Estimated by a model fitted to DFT

Within ML-r2SCAN+rVV10, Bi2O2Te (112) covered by Ag2ZnSiO4 (010) is found to have an interface separation energy of 1.22 J m-2.
GaP (110) covered by Na2PtO2 (001) was studied in ML-r2SCAN+rVV10, where its interface separation energy equals 0.47 J m-2.
ThP (100) covered by Zr5Ge3 (10-10) was studied in ML-r2SCAN+rVV10, where its interface separation energy equals 2.52 J m-2.
P-3m1 Sc2C(0001) on Fm-3m Co(111) was studied in ML-r2SCAN+rVV10, where its interface separation energy equals 3.58 J m-2.
Within ML-r2SCAN+rVV10, VN (100) covered by Sc2C (01-11) is found to have an interface separation energy of 2.4 J m-2.
Within ML-r2SCAN+rVV10, ZnSiO3 (110) covered by YZn (100) (remark: this method failed a lab check: work of separation) is found to have an interface separation energy of 2.39 J m-2.
Within ML-r2SCAN+rVV10, Sb2S3 (101) covered by ZrRh3 (100) (remark: this method failed a lab check: work of separation) is found to have an interface separation energy of 3.09 J m-2.
Within ML-r2SCAN+rVV10, Fm-3m Pd(111) on Pbca ZnSb(001) (remark: this method failed a lab check: work of separation) is found to have an interface separation energy of 2.6 J m-2.
Within ML-r2SCAN+rVV10, WO3 (001) covered by RuAl (100) (remark: this method failed a lab check: work of separation) is found to have an interface separation energy of 1.59 J m-2.
Ge2ON2 (110) covered by MgO2H2 (0001) was studied in ML-r2SCAN+rVV10, where its interface separation energy equals 0.89 J m-2.
Cr5B3 (112) covered by DyH2 (111) was studied in ML-r2SCAN+rVV10, where its interface separation energy equals 3.2 J m-2.
hexagonal CdSe (0001)A covered by TiRu (110) was studied in ML-r2SCAN+rVV10 (remark: this method failed a lab check: work of separation), where its interface separation energy equals 1.93 J m-2.
Within ML-r2SCAN+rVV10, Mo3Te4 (01-12) covered by Y2C3 (110) is found to have an interface separation energy of 1.75 J m-2.
B (01-12) covered by Mo3Ge (100) was studied in ML-r2SCAN+rVV10 (remark: this method failed a lab check: work of separation), where its interface separation energy equals 4.82 J m-2.
Within ML-r2SCAN+rVV10, tetragonal PbTiO3 (100) covered by TiAl (001) (remark: this method failed a lab check: work of separation) is found to have an interface separation energy of 3.83 J m-2.
Mo2C (101) covered by Ti2N (110) was studied in ML-r2SCAN+rVV10, where its interface separation energy equals 6.03 J m-2.
SrHfO3 (010) covered by ThSe (100) was studied in ML-r2SCAN+rVV10 (remark: this method failed a lab check: work of separation), where its interface separation energy equals 1.52 J m-2.
LaFeO3 (100) covered by CaGeN2 (001) was studied in ML-r2SCAN+rVV10, where its interface separation energy equals 1.68 J m-2.
R-3m LaCuO2(01-12) on P-1 Nb2Se9(001) was studied in ML-r2SCAN+rVV10, where its interface separation energy equals 0.38 J m-2.
Within ML-r2SCAN+rVV10, CaSnF6 (11-20) covered by BiTi8O7 (010) (remark: this method failed a lab check: work of separation) is found to have an interface separation energy of 1.91 J m-2.
Cmcm Fe3Al2Si4(021) on I-42d ZnGeAs2(110) was studied in ML-r2SCAN+rVV10 (remark: this method failed a lab check: work of separation), where its interface separation energy equals 1.73 J m-2.
BaNb7O9 (001) covered by BaPd (010) was studied in ML-r2SCAN+rVV10, where its interface separation energy equals 0.94 J m-2.
Within ML-r2SCAN+rVV10, AgInTe2 (001) covered by ScPdSb (110) is found to have an interface separation energy of 1.5 J m-2.
AgMg (110) on anti-anatase-type Mo2N (100) was studied in ML-r2SCAN+rVV10 (remark: this method has passed no lab check, and failed one on pairs that react), where its work of interfacial separation per unit area equals 2.19 J m-2.